Estimated by a model fitted to DFT

surrogate r2SCAN predicts that substitutional K on the Al sublattice diffusing with a Al vacancy [-5] in Al2O3 [R-3c] (corundum) has a migration barrier of 2.58 eV.
surrogate r2SCAN predicts that Fe in interstitial configuration in charge state +2 in HfO2 [P21/c] (monoclinic) has an activation energy for migration of 3.34 eV.
estimated r2SCAN predicts that migration of interstitial As in Si [Fd-3m] (diamond-cubic, charge +3) has a kinetic barrier to long-range diffusion of 1.32 eV.
surrogate r2SCAN gives the 0 state of Si(Zn) diffusing via V(Zn) in ZnTe (zinc-blende) a long-range migration barrier of 1.77 eV.
ML-r2SCAN predicts that N(Si) diffusing via V(Si) carrying total charge -1 in 4H-SiC has a hopping barrier for long-range diffusion of 6.33 eV.